Approximate values: calculated results with some random noise added.

For the electron injection barrier shift of Sb for Ge in plane 1 (site 3, with 1 Ti, 2 Ge and 1 Si as neighbours) at a contact of amorphous Ti0.33(Si,Ge)0.67 on Si0.5Ge0.5, sample 2, approximate HSE06 with spin–orbit coupling yields -0.24 eV.
In approximate r²SCAN (Ansatz, unrelaxed), the electron injection barrier shift associated with the P-for-Si substitution on the amorphous side of the Ti₀.₅₀(Si,Ge)0.50/Si₀.₅Ge₀.₅ junction (sample 12, site 6, local environment: 4 Ti, 1 Ge, 1 Si) is 0.1 eV.
What does approximate HSE06 (VASP, unrelaxed) give for the electron injection barrier shift of the As dopant occupying Si site 2 in plane 1 of an amorphous Ti₀.₅₀Si₀.₅₀ contact to Si (2 Ti and 2 Si nearest neighbors, sample 10)? -0.2 eV.
In the approximate HSE06 (Ansatz, unrelaxed) description of the B-for-Si substitution on the amorphous side of the Ti₀.₃₃(Si,Ge)0.67/Si₀.₅Ge₀.₅ junction (sample 4, site 7, local environment: 4 Ti, 2 Ge, 2 Si), the electron injection barrier shift is about 0.1 eV.
For reference, the approximate r²SCAN (VASP, relaxed) electron injection barrier shift for Ga_Si at the a-Ti₀.₃₃Si₀.₆₇/Si contact (plane 3, site 4, 4 Si neighbours, sample 2) is 0.6 eV.
For reference, the approximate r²SCAN (VASP, relaxed) electron injection barrier shift for Ga replacing Ge in layer 1 at an amorphous Ti₀.₅₀(Si,Ge)0.50 contact to Si₀.₅Ge₀.₅ (sample 9, site 4, nearest neighbours: 3 Ti, 2 Ge, 1 Si) is 0.23 eV.
For the Sb dopant occupying Si site 4 in plane 2 of an amorphous Ti₀.₅₀Si₀.₅₀ contact to Si (2 Ti and 3 Si nearest neighbors, sample 23), we find the approximate HSE06 with spin–orbit coupling electron injection barrier shift to be -0.3 eV.
Method: approximate HSE06 with spin–orbit coupling; property: electron injection barrier shift; structure: the P-on-Si defect in atomic layer 5 (site 8, next to 4 Si atoms) of the Si/amorphous Ti₀.₅₀Si₀.₅₀ junction, wide sample 1; value: -0.47 eV.
Going by approximate HSE06 with spin–orbit coupling, the electron injection barrier shift for a-Ti₀.₃₃(Si,Ge)0.67/Si₀.₅Ge₀.₅ (contact sample 3, dopant: P on Ge, plane 3, site 3, NN: 3 Ge, 1 Si) should be about -1.0 eV.
The approximate r²SCAN (VASP, relaxed) data give the electron injection barrier shift for P_Si at the a-Ti₀.₅₀Si₀.₅₀/Si contact (plane 5, site 1, 4 Si neighbours, sample 17) as -0.9 eV.
Approximate HSE06 with spin–orbit coupling | sample 1 of the junction between amorphous Ti₀.₅₀Si₀.₅₀ and the underlying Si with one Sn atom in an interstice of the film (site 2, coordination shell of 3 Ti and 6 Si) | electron injection barrier shift | about 0.07 eV
For a system consisting of a-Ti₀.₅₀(Si,Ge)0.50/Si₀.₅Ge₀.₅ (contact sample 7, dopant: Sb on Ge, plane 1, site 3, NN: 2 Ge, 2 Si), the approximate r²SCAN (VASP, relaxed) electron injection barrier shift is -0.40 eV.
The short answer is that the approximate HSE06 (VASP, unrelaxed) electron injection barrier shift for Al for Ge in plane 3 (site 4, with 1 Ti, 1 Ge and 3 Si as neighbours) at a contact of amorphous Ti0.33(Si,Ge)0.67 on Si0.5Ge0.5, sample 4 is about 0.65 eV.
The table lists the approximate r²SCAN (VASP, relaxed, k points: 4, spin orbit: False) electron injection barrier shift for the Sn dopant occupying Si site 1 in plane 2 of an amorphous Hf₀.₅₀Si₀.₅₀ contact to Si (1 Hf and 4 Si nearest neighbors, sample 3) as -0.09 eV.
Next is the boron dopant occupying germanium site 5, next to 4 Ti and 2 Ge atoms, in layer 1 of the interface between Si₀.₅Ge₀.₅ and amorphous Ti₀.₅₀(Si,Ge)0.50 (wide sample 9), where approximate HSE06 (Ansatz, unrelaxed) puts the electron injection barrier shift at about 0.01 eV.
Approximate HSE06 with spin–orbit coupling predicts the electron injection barrier shift for substitutional S on Si site 2 (4 Si neighbors) in the film of the amorphous Ti₀.₅₀Si₀.₅₀/Si contact (sample 18) to be -0.72 eV.
Result for Se-doped a-Ti₀.₃₃(Si,Ge)0.67/Si₀.₅Ge₀.₅ contact sample 2 (dopant on Si site 1, plane 4, coordination: 1 Ge + 3 Si), approximate r²SCAN (VASP, unrelaxed) level, electron injection barrier shift: -1.0 eV.
